| Crystal | Symmetry | Case | Functional | Remark | Result |
|---|---|---|---|---|---|
| CuPN2(100) (I-42d)/Si(111) (Fd-3m) heterointerface, coincidence cell 4 | - | - | ML-r2SCAN+rVV10 with HSE06 band edges | - | valence band offset (film relative to the substrate) -0.73 eV |
| GaF3 | C2/m | (0 0 1) facet | ML-r²SCAN | - | VBM depth below vacuum 10.27 eV |
| Pt3Sn(111)/BiOCl(001) (matlockite type) interface | - | - | ML-r2SCAN+rVV10 with HSE06 band edges | - | Schottky barrier to the conduction band 0.36 eV |
| Td-MoTe2/1L-Bi2Se3 contact | - | - | ML-r2SCAN+rVV10 | - | ideal work of separation (unrelaxed) 0.26 J/m2 |
| ScSiPdRuAu2O8 | P21/m | - | ML-HSE | - | estimated electronic band gap 0.98 eV |
| Ag(001)/SiO2(101) (α-cristobalite structure) interface | - | - | ML-r2SCAN+rVV10 | this method failed a lab check | work of separation 0.30 J/m2 |
| Mg6Sc2S9 | P-31m | (2-1-12) facet | ML-r²SCAN | - | VBM depth below vacuum 5.77 eV |
| interface of SrZrO3 with KNbO3, pseudomorphic on SrTiO3(001) | - | - | an ML model of a dielectric-dependent hybrid+SOC | this method failed a lab check | conduction band offset (second layer relative to the first layer) -2.63 eV |
| Ca3Y2Sb4 | P212121 | (0 0 1) facet | ML-r2SCAN+rVV10 | - | specific surface energy 0.87 J/m2 |
| amorphous Nb0.5Te0.5OxNy (N/(N+O) = 0.63) | - | - | ML-r²SCAN | a learned potential made the glass | dielectric constant κ (static) 28.0 |
| Hf3Os/a-ZrO2 | - | - | ML-r²SCAN | a learned potential made the glass | work of separation W_sep without relaxation 4.15 J/m2 |
| RbNbTe2 | P63/mmc | point defect Te_i | ML-r2SCAN+rVV10 with HSE06 band edges | further charges may be stable | transition level ε(+/0) measured from the VBM 0.23 eV |
| interface of AlSb0.375As0.625 with Cd0.8125Hg0.1875Se, pseudomorphic on InP(001) | - | - | ML-HSE06+SOC | this method failed a lab check | valence band offset (first layer relative to the second layer) 0.61 eV |
| Cs2LiGa3F12 | R-3m | point defect F_i, defect formation energy minimized over growth conditions | ML-r2SCAN with HSE06 band edges | further charges may be stable | ΔHf (EF = E_VBM + Eg/2) 1.29 eV |
| Mg2TiNbO5N | P-1 | point defect V_Mg | ML-r2SCAN with HSE06 band edges | further charges may be stable | transition level ε(0/-) measured from the VBM 1.23 eV |
| K4MgInP3 | Pmc21 | - | ML-r²SCAN | - | formation enthalpy -0.58 eV per atom |
| TaN | Fm-3m | - | ML-r²SCAN | - | room-temperature resistivity 17.1 μΩ cm |
| Os(0001) on Bi2O3(−101) (bismite structure) | - | - | ML-r2SCAN+rVV10 with HSE06 band edges | - | Schottky barrier to the conduction band 1.58 eV |
| CoIn7V8O28 | P1 | evaluated at temperature T = 300 K | ML-r²SCAN | - | isotope-pure lattice thermal conductivity (LTC) 2.06 W m⁻¹ K⁻¹ |
| KGa2TePO | P-3m1 | - | ML-r2SCAN+rVV10 | - | bulk modulus 44.6 GPa |
| In(101) (I4/mmm)/CaTe(100) (Fm-3m) | - | - | ML-r2SCAN+rVV10 | this method failed a lab check | work of separation 0.49 J/m2 |
| amorphous Al28Ni30P14Ti28 | - | - | ML-r²SCAN | a learned potential made the glass; the modulus is about 15% above a fully relaxed glass's | modulus of elasticity in tension 143 GPa |
| interface of MgTe with Cd0.9375Hg0.0625Te, pseudomorphic on MgTe(110) | - | - | ML-HSE06+SOC | this method failed a lab check | conduction band offset (second layer relative to the first layer) -1.05 eV |
| ordered Ga0.75Al0.25Sb | P-43m | (1 1 1) facet | ML-r²SCAN | - | ΔE_NH3* (r2SCAN) -1.18 eV |
| Nb | P63/mmc | dilute Co solute | ML-r²SCAN | - | solution energy referenced to the solute's elemental chemical potential 0.44 eV |
| Sr4OCl6 | P63mc | - | ML-r²SCAN | - | shear modulus 17.2 GPa |
| Ni2CrTe3 | P4/mbm | - | ML-r2SCAN+rVV10 | - | formation enthalpy -0.19 eV per atom |
| Er2Co12P7 | P-6 | - | ML-r²SCAN | - | intraband plasma frequency 1.42 eV |
| amorphous Mg0.43Al0.34Hf0.23O1.4 | - | - | ML-r2SCAN+rVV10 | a learned potential made the glass | modulus of elasticity in tension 140 GPa |
| MgIn2GeN4 | I-42m | (102) surface | ML-r2SCAN+rVV10 | - | specific surface energy 1.97 J/m2 |
| PrPd2Si | Pnma | (1 1 0) facet | ML-r²SCAN | - | vacuum work function 3.71 eV |
| Ba2Ca2LaFe5O13 | P1 | - | ML-HSE06, on the structure from r2SCAN+U | - | ε∞ 4.64 |